Machine-learning estimates, not calculations

| Formula | Theory | Remark | Work of interfacial separation [J/m2] |
|---|---|---|---|
| Pm-3m PbTiO3(110) on I-42d ZnSiAs2(110) | surrogate r2SCAN+rVV10 | - | 1.57 |
| I4/mcm W5Si3(100) on Pbca HfO2(001) | surrogate r2SCAN+rVV10 | this method failed a lab check: work of separation | 1.69 |